About these data: all values are estimated by a machine-learned model of the named method and are neither calculated nor measured. Some random noise has been added.

Next is substitutional Sb at the Sr/SiGe(001) interface (remark: an idealized interface), where ML-r2SCAN puts the segregation energy (final minus initial energy as the dopant leaves the semiconductor interior for the best interface site) at about -2.39 eV.
For a system consisting of the defect in Ge (Fd-3m) made by adding an interstitial Cu atom to the Ga4V cluster, the ML-HSE06 attachment energy (one extra neutral interstitial joining a neutral cluster, positive if bound) is about 3.04 eV.
The ML-r2SCAN+rVV10 result for the relaxed adhesion energy (work per area to split the interface, minimized over which surface keeps the impurity) of the In(101)/TaN-ended ε-Fe2N-type Ta2N(-12-11) interface with a sheet density of 8.8e14 Cl atoms per cm² (remark: this method has passed no lab check, and failed one on pairs that react) is 0.4 J/m².
The short answer is that the ML-r2SCAN+rVV10 relaxed work of separation (impurity left on the energetically preferred surface) for Al(111) in contact with CrB-type TaB(111) across an interface containing 5.5e14 H atoms per square centimetre (remark: this method has passed no lab check, and failed one on pairs that react) is 2.05 J/m².
